Estimates, from a fitted model

compound | ML-estimated atomic volume [Å^3]
Cd6Ge6SSe20Tl6 = 28
KMoO3 = 12.3
Eu4RbAl5Se12 = 28
As3In2Zn2 = 23
Li2SnTe3 = 31
Y9Sb5O5 = 22
Ge2H6KNO4S2 = 13.2
Cu5S = 13.2
monoclinic Br2C8CaH28O14P4 (P21/c, No. 14) = 10.4
CaCs5F15Zn4 = 17.2
BaFeNi2O12P3 = 12.1
Ca2MgTe6W = 30
H2C3Cl0.8Br1.2N2 = 15.2
Cl4NiPd = 22
monoclinic Br4InNa2 (P21/c, No. 14) = 30
Ti4.5Ni0.5Si3 = 14.9